About these data: all values are estimated by a machine-learned model of the named method and are neither calculated nor measured. Some random noise has been added.

We report the estimated r2SCAN minimum segregation energy (interface minus semiconductor interior, at the most favourable site) for a single Au interstitial at the interface between Sn and Si(111) (remark: an idealized interface) as -2.92 eV.
Estimated r2SCAN puts the segregation energy (dopant energy at the best interface site minus that inside the semiconductor) for As at a site normally held by Si at the plane of contact between Pt2Si and Si(110) (remark: an idealized interface) at -1.2 eV.
Result for interstitial Co at the boundary between Si(111) and a film of Ni3Sb (remark: an idealized interface), estimated r2SCAN level, segregation energy (best interface site versus semiconductor bulk, negative values favour pile-up): -1.7 eV.
If estimated r2SCAN is used for an interface between W and Si(111) containing Sb on a host lattice site (remark: an idealized interface), the resulting segregation energy (best interface site versus semiconductor bulk, negative values favour pile-up) is -0.5 eV.
Using estimated r2SCAN, we find that the segregation energy (dopant energy at the best interface site minus that inside the semiconductor) for N substituting for Si at the plane of contact between ZrNi3 (relaxed from COD 1523228) and Si(001) (remark: an idealized interface) is -2.6 eV.
Estimated interface segregation energy (lowest-energy interface site minus semiconductor bulk site) for YGe on Si(110) with the Al_Si substitutional defect at the interface (remark: an idealized interface) (estimated r2SCAN): about -0.7 eV.
According to estimated r2SCAN, the dopant segregation energy (best interface site relative to the semiconductor interior, negative if the interface is preferred) for an interstitial Sc atom at the LaSi/Ge(001) interface (remark: an idealized interface) equals -2.9 eV.
Note that the estimated r2SCAN energy of segregation (dopant at the optimal interface site minus dopant in the semiconductor) for substitutional Zn on the Ge site at the ZrC/Ge(110) interface (remark: an idealized interface) is -1.0 eV.
Method: estimated r2SCAN; property: segregation energy (best interface site versus semiconductor bulk, negative values favour pile-up); structure: an interface between Rh2Si and Si(111) containing the Ni interstitial (remark: an idealized interface); value: -1.9 eV.
The table lists the estimated r2SCAN segregation energy per dopant atom for an interstitial Ti atom located at the Ge(001)/NiSi2 boundary (remark: an idealized interface) as about -2.36 eV.
The dopant segregation energy (positive if the dopant prefers the semiconductor interior to every interface site) for interstitial Ag in the interfacial region of Li/Si(111) (remark: an idealized interface), according to estimated r2SCAN, is -2.7 eV.
If you need the segregation energy (best interface site versus semiconductor bulk, negative values favour pile-up) for C occupying one Si site at the Si(110) face beneath a layer of La (fcc) (remark: an idealized interface), estimated r2SCAN gives -1.4 eV.
Turning to Sb occupying one Si site at the junction of SrSi and Si(110) (remark: an idealized interface), the estimated r2SCAN segregation energy amounts to -1.4 eV.
As for one Al atom in place of a host Ge atom at the boundary between Ge(111) and a film of Ca5Si3 (remark: an idealized interface), the interface segregation energy (lowest-energy interface site minus semiconductor bulk site) with estimated r2SCAN comes out at -0.81 eV.
Estimated r2SCAN predicts the interfacial segregation energy (energy at the preferred interface site, taking the semiconductor interior as zero) for an interstitial Ni atom at the interface of Si(110) with an overlayer of Ca (remark: an idealized interface) to be -1.91 eV.
The table lists the estimated r2SCAN segregation energy (dopant energy at the best interface site minus that inside the semiconductor) for the Mo_i defect at an interface site in the amorphous Y0.6B0.4O1.5/Si(001) stack (remark: an idealized interface; a learned potential made the glass) as 0.1 eV.
With estimated r2SCAN, the segregation energy per dopant atom for Ni at an interstitial site at the junction of WGe2 and Si(001) (remark: an idealized interface) is about -0.8 eV.
Estimated r2SCAN | an interstitial Cl atom sitting between the CoSi film and the Ge(111) surface (remark: an idealized interface) | segregation energy | -2.3 eV
